Machine-learning estimates, not calculations

Crystal; Functional; Remark; Work of separation W_sep [J/m2]
orthorhombic ScSi(001)/hexagonal TaSi2(10-10) interface; estimated r2SCAN+rVV10; -; 2.81
P-62m Pt2Ge(10-10) on P4132 Ta3Al2C(100); estimated r2SCAN+rVV10; -; 4.73
orthorhombic CaCl2(100)/cubic NaH(100) interface; estimated r2SCAN+rVV10; -; 0.18
tetragonal NbP(101)/tetragonal BaTe2(101) interface; estimated r2SCAN+rVV10; this method failed a lab check: work of separation; 1.69
tetragonal Mo5Si3(110)/cubic TiNiSn(110) interface; estimated r2SCAN+rVV10; this method failed a lab check: work of separation; 3.72
I41md NbP(103) on Immm RbO(011); estimated r2SCAN+rVV10; this method failed a lab check: work of separation; 0.5
tetragonal TaP(103)/cubic CaF2(111) interface; estimated r2SCAN+rVV10; this method failed a lab check: work of separation; 0.55
hexagonal Hf5Ge3(10-10)/cubic Th3Sb4(110) interface; estimated r2SCAN+rVV10; this method failed a lab check: work of separation; 2.44
Pm-3m NdCd(100) on Pmmn Cu3Sn(001); estimated r2SCAN+rVV10; -; 2.39
rhombohedral Y2C(0001)/orthorhombic BaBr2(001) interface; estimated r2SCAN+rVV10; this method failed a lab check: work of separation; 0.85
hexagonal MnSb(10-11)/cubic NaF(100) interface; estimated r2SCAN+rVV10; this method failed a lab check: work of separation; 0.37
Pm-3m TmIn3(111) on Pm-3m HfRu(100); estimated r2SCAN+rVV10; -; 3.44
cubic YPt2(111)/rhombohedral Al2O3(0001) interface; estimated r2SCAN+rVV10; this method failed a lab check: work of separation; 2.74
I41/amd Mo2N(100) on Pm-3m SrTl(110); estimated r2SCAN+rVV10; -; 1.9
orthorhombic YSi(010)/cubic Au(110) interface; estimated r2SCAN+rVV10; -; 3.16
orthorhombic CsPbBr3(010)/hexagonal YSF(10-10) interface; estimated r2SCAN+rVV10; -; 0.37